Machine-learning estimates, not calculations

estimated HSE06 predicts that interstitial Cu next to interstitial O in alpha-Al2O3 (space group R-3c) has a binding energy of the neutral pair of 4.56 eV.

ML-predicted HSE06 gives the 1NN complex of the C-on-Ga substitution with the La-on-Ga substitution in beta-Ga2O3 (space group C2/m) a reaction energy gain for C_Ga(+2) + La_Ga(+1) → C_Ga–La_Ga(+3) of 0.5 eV.

surrogate HSE06 gives the nearest-neighbour pair of F at an interstitial site and the O monovacancy in alpha-quartz SiO2 (space group P3221) a neutral complex dissociation energy of 3.03 eV.

ML-estimated HSE06 predicts that one Hf atom in an interstitial position directly beside the Y-on-Hf substitution in monoclinic HfO2 (remark: shallow levels aren't counted) has a 0/-1 thermodynamic level (from VBM) of 5.04 eV.

ML-predicted HSE06 gives Na on Ga's site next to interstitial vanadium (V, which isn't a vacancy) in zinc-blende GaAs (space group F-43m) a binding energy (positive if they attract) (Na_Ga(-2) + vanadium_i(+1) → Na_Ga–vanadium_i(-1)) of 1.01 eV.

estimated HSE06 gives Zn on Te's site next to interstitial O in zinc-blende ZnTe a binding energy (positive if they attract) (Zn_Te(+1) + O_i(0) + e⁻ → Zn_Te–O_i(0)) of 0.62 eV.

ML-estimated HSE06 predicts that the P_N substitutional defect immediately neighbouring substitutional Mn on the Ga site in wurtzite GaN has an energy gain upon Mn_Ga(+1) + P_N(0) → Mn_Ga–P_N(+1) of 0.81 eV.

surrogate HSE06 predicts that Te on the Si sublattice as a nearest neighbour of B occupying one Si site in 4H-SiC (space group P63mc) (remark: shallow levels aren't counted) has a ε(0/-1) − E_V of 2.68 eV.